Neural-network predictions for real and hypothetical materials (not first-principles results).

| Formula | Space group | System | Functional | Formation energy [eV] |
|---|---|---|---|---|
| Ga2ZnON2 | P3m1 | neutral V(O), O-rich | ML-DFT (r2SCAN) | 4.41 |
| intermetallic Zr4InRh7 | Pmm2 | neutral V(Zr), Zr-rich | ML-DFT (r2SCAN) | 3.18 |
| Ca2Ta2O7 | P21 | neutral O vacancy, O-rich | ML-DFT (r2SCAN) | 6.52 |
| intermetallic HfTi4Rh4 | I4/m | neutral V(Rh), Rh-rich | ML-DFT (r2SCAN) | 2.87 |
| Si2GeSe2S4 | I-42m | neutral Si vacancy, Si-rich | ML-r2SCAN+rVV10 | 3.25 |
| aluminum sulfide (Al15S19) | P63/m | neutral V(Al), Al-rich | ML-DFT (r2SCAN) | -0.64 |
| La2(SO3)3 | P21/c | neutral S vacancy, S-rich | ML-DFT (r2SCAN) | 2.99 |
| titanium vanadium carbide (Ti5VC6) | C2/m | neutral Vac(V), V-rich | ML-DFT (r2SCAN) | 5.96 |
| InBN2 | I-42d | neutral V(B), B-rich | ML-DFT (r2SCAN) | 6.19 |
| calcium orthosilicate | P42/mbc | neutral V(O), O-rich | ML-r2SCAN+rVV10 | 6.41 |
| GeS | Fm-3m | neutral S vacancy, S-rich | ML-r2SCAN+rVV10 | 1.92 |
| intermetallic TiTaAu4 | P4/mmm | neutral V(Ti), Ti-rich | ML-DFT (r2SCAN) | 1.96 |
| intermetallic Fe6Cu2Al | R-3 | neutral V(Cu), Cu-rich | ML-DFT (r2SCAN) | 1.40 |
| gallium tin selenide (Ga4SnSe7) | Pmn21 | neutral V(Se), Se-rich | ML-DFT (r2SCAN) | 1.93 |
| tantalum molybdenum nitride (TaMoN) | P4/nmm | neutral V(Mo), Mo-rich | ML-DFT (r2SCAN) | 2.54 |
| aluminum osmium oxide (AlOsO4) | I41md | neutral V(O), O-rich | ML-DFT (r2SCAN) | 4.10 |